1. Fe$_{58}$Co$_{25}$Ni$_{17}$ glass (at.%): ML-r²SCAN (remark: a learned potential made the glass; the modulus is about 15% above a fully relaxed glass's) tensile modulus 152 GPa
2. TiNbSb [No. 139]: ML-r²SCAN bulk elastic modulus 128 GPa